Calculated results with some random noise added

## wurtzite AlN, nearest-neighbour configuration of Zn at a site normally held by Al and H at an interstitial site
approximate HSE06 results
ε(0/-2) above the valence band maximum: 4.21 eV

## LiTaO3, +2 state of Mn interstitial, rhombohedral, unpaired electrons: 5
approximate HSE06 results
kinetic barrier to long-range diffusion (in all three dimensions): 2.46 eV

## Au (space group Fm-3m), In_Au + V_Au complex, fcc
approximate r2SCAN results
rate-limiting migration barrier (in all three dimensions): 0.34 eV

## C (space group Fd-3m), Ge migration by the vacancy mechanism, diamond-cubic, on C's site, paired with a vacancy of C, charge -2
approximate r2SCAN results
diffusion barrier (in all three dimensions): 8.39 eV

## cubic In2O3, Ga occupying one In site directly beside one H atom in an interstitial position
approximate HSE06 results
binding energy (positive if they attract) (Fermi level at the conduction band's bottom): 0.1 eV

## monoclinic ZrO2, C on the O sublattice with the O vacancy as its nearest neighbour
approximate HSE06 results
remark: C_O–v_O(+6) may not be converged
thermodynamic charge transition level (+6/0) from the valence band: 2.73 eV

## InGaZnO4 (space group P2/m), one Hf atom in place of a host In atom and the Zn monovacancy on neighbouring sites, an ordered alloy
approximate HSE06 results
remark: the host may rearrange around v_Zn(0)
E_B (neutral): 2.07 eV

## TiO2 (space group I41/amd), Cr migration by the interstitial mechanism, anatase, charge +3, unpaired electrons: 3
approximate r2SCAN results
kinetic barrier to long-range diffusion (in all three dimensions): 1.14 eV

## NiSi2, diffusing O interstitials, fluorite-type
approximate r2SCAN results
migration barrier (in all three dimensions): 1.12 eV

## alpha-quartz SiO2 (space group P3221), nearest-neighbor pair of substitutional Mg on the Si sublattice and a Ga_Si substitution
approximate HSE06 results
fixed-charge binding energy for Ga_Si(-1) + Mg_Si(-1) → Ga_Si–Mg_Si(-2): 0.02 eV

## bixbyite Y2O3, Zr-on-Y substitution in the first coordination shell of the V_Y defect
approximate HSE06 results
remark: the host may rearrange around Zr_Y–v_Y(+2); the host may rearrange around v_Y(+1)
binding energy for Zr_Y(+1) + v_Y(+1) → Zr_Y–v_Y(+2): -0.26 eV

## polar orthorhombic HfO2, interstitial O
approximate HSE06 results
remark: the host may rearrange around O_i(+2)
transition level above valence band (+2/0): 1 eV

## ZnO (space group P63mc), migration of interstitial platinum, wurtzite, charge 0
approximate r2SCAN results
long-range migration barrier (within the (0 0 1) plane): 1.08 eV

## 4H-SiC (space group P63mc), Cl_C-V_C complex
approximate HSE06 results
remark: Cl_C–v_C(+4) may not be converged
(+4/+3) level measured from the valence band maximum: 0.38 eV

## rutile GeO2, N substituting for O next to N in place of one O atom
approximate HSE06 results
fixed-charge binding energy (q = +2): 2.3 eV

## silicon, indium atom occupying a silicon site paired with a silicon interstitial
approximate HSE06 results
neutral-state association energy: 1.55 eV

## germanium, C on the Ge sublattice as a nearest neighbour of substitutional P on the Ge site
approximate HSE06 results
binding energy (positive if they attract) (C_Ge(0) + P_Ge(+1) + 2 e⁻ → C_Ge–P_Ge(-1)): -0.23 eV

## α-Al2O3 (space group R-3c), C on O's site next to C on O's site
approximate HSE06 results
remark: C_O–C_O(+8) may not be converged; C_O–C_O(+6) may not be converged; the host may rearrange around C_O–C_O(+8); a level of C_O–C_O may be missing
transition level above valence band (+8/+6): 0.65 eV

## SnO2 (space group P42/mnm), migration of interstitial gold, rutile, charge +3
approximate r2SCAN results
migration barrier (along [0 0 1]): 1.11 eV

## tetragonal SrTiO3 (space group I4/mcm), Al on the Ti sublattice as a nearest neighbour of substitutional F on the O site
approximate HSE06 results
remark: sensitive to the host's soft mode; the perfect host can distort, which the reference lacks
neutral complex dissociation energy: 3.09 eV

## sinoite (Si2N2O), P_Si substitutional defect directly beside a single P atom replacing Si
approximate HSE06 results
energy released by the reaction P_Si(-1) + P_Si(-1) → P_Si–P_Si(-2): 0.27 eV

## Hf0.5Zr0.5O2 in hafnia's polar orthorhombic form, with Hf and Zr in alternate (001) planes, La substituting for Zr paired with Ti substituting for Hf
approximate HSE06 results
thermodynamic -1/-2 level above the valence band: 3.94 eV

## WC-type TaN, Re_Ta-V_Ta pair
approximate r2SCAN results
activation energy for migration (within the (0 0 1) plane): 3.6 eV

## α-GaN, empty Ga lattice site with the Be_Ga substitutional defect as its nearest neighbour
approximate HSE06 results
remark: Be_Ga–v_Ga(+2) can rearrange into a lower defect; the host may rearrange around Be_Ga–v_Ga(+2); Be_Ga–v_Ga can rearrange into a lower defect
charge-conserving binding energy for Be_Ga(0) + v_Ga(+1) + h⁺ → Be_Ga–v_Ga(+2): 1.28 eV